Compound & Symmetry & System & Method & Remark & Result \\
\hline
Fr$_{2}$LuSc$_{5}$Te$_{10}$ & C2/m & - & ML-DFT (r2SCAN) & - & mean lattice thermal conductivity with one isotope of each element at 300 K by the Boltzmann equation in r2SCAN 1.07 W/(m K) \\
interface of Al$_{0.3125}$In$_{0.6875}$As with InP on a (001) GaAs substrate & - & - & ML-HSE06+SOC & this method failed a lab check & hole barrier from the first layer into the second 0.39 eV \\
Ba$_{3}$UN$_{4}$ & Fmm2 & - & ML-DFT (r2SCAN) & - & electron effective mass 3.4 m_e \\
BaAlUO$_{5}$ & C2/c & - & ML-r²SCAN+U & - & hole mass 28.4 m_e \\
P63/mmc MoSe2(0001) on P42/mmc PtS(101) & - & - & ML-r²SCAN+rVV10 & this method failed a lab check & work of separation 0.46 J/m² \\
amorphous As$_{0.48}$Se$_{0.37}$Te$_{0.15}$ & - & - & ML-r²SCAN+rVV10 & a learned potential made the glass & density 4.72 g/cm³ \\
Y$_{2}$Au/β-Ga$_{2}$O$_{3}$(001) interface & - & - & ML-DFT (r2SCAN) & - & interface energy -5.14 J/m² \\
CaTc$_{2}$As$_{2}$Cl$_{2}$F$_{18}$ & P1 & - & ML-r²SCAN and r²SCAN+rVV10 & - & static dielectric constant 5.04 \\
Im-3m W(110) on Fm-3m Rb2S(110) & - & - & ML-r²SCAN+rVV10 & this method failed a lab check & work of separation 1.15 J/m² \\
KYTe$_{4}$ & P4/nbm & - & ML-hybrid DFT (HSE06) & - & predicted band gap 0.71 eV \\
amorphous B$_{0.58}$Co$_{0.39}$Sc$_{0.03}$ (2.889 g/cc) & - & - & ML-DFT (r2SCAN) & a learned potential made the glass & static dielectric constant 16.3 \\
Hf$_{4}$CoBi$_{2}$ (110) surface & I4/mcm & - & ML-DFT (r2SCAN) & - & adsorption energy of NH3 by r2SCAN -1.22 eV \\
amorphous Mo$_{0.75}$W$_{0.15}$N$_{0.1}$ & - & - & ML-DFT (r2SCAN) & a learned potential made the glass & formation energy 0.23 eV/atom \\
GdAl$_{2}$CdAsO$_{8}$ & C2/m & - & ML-DFT (r2SCAN) & - & predicted band gap 3.35 eV \\
NaIrS2 & R-3m & (0001) surface & ML-r²SCAN+rVV10 & - & ionization potential 1.85 eV \\
BaWO$_{4}$(001)/tetragonal GeO$_{2}$(110) heterojunction & - & - & ML-r²SCAN+rVV10 with HSE06 band edges & - & valence offset (film less substrate) -0.27 eV \\
BaMg$_{2}$As$_{2}$(0001) deposited on PbSe(100) & - & - & ML-r²SCAN+rVV10 & this method failed a lab check & work of separation 0.80 J/m² \\
ScTaRu$_{2}$ & C2/m & - & ML-r²SCAN+rVV10 & - & bulk modulus 217 GPa \\
monolayer GeS on Al(110) & - & - & ML-r²SCAN+rVV10 & - & unrelaxed work of separation 1.12 J/m² \\
Ba$_{2}$AcBO$_{5}$ (111) surface & I4/mcm & - & ML-DFT (r2SCAN) & - & ionization potential 3.69 eV \\
CdCa$_{4}$P$_{8}$ & C2/m & O at the P position & ML-hybrid DFT (HSE06) & further charges may be stable & transition level above valence band (0/-1) 1.29 eV \\
Ba$_{3}$Lu$_{2}$TcO$_{9}$ & P6$_{3}$mc & - & ML-DFT (r2SCAN) & - & shear modulus 62 GPa \\
ScTaVO$_{6}$ (110) surface & P4$_{2}$nm & from the bulk band edges & ML-hybrid DFT (HSE06) & - & ionization potential 7.49 eV \\
CuF(OH) bilayer & - & - & ML-r²SCAN+rVV10 & this method failed a lab check & work of separation 0.862 J/m² \\